Learned estimates of DFT results for materials that may not exist:

Calculations on triclinic AgF₁₁NaZr₂ (space group P1̄, #2) with ML-r2SCAN yield a hole effective mass mp* of 15.2 mₑ.
Calculations on NbC/AlAs(001) with ML-r2SCAN yield an interfacial energy σ of 1.06 J m-2.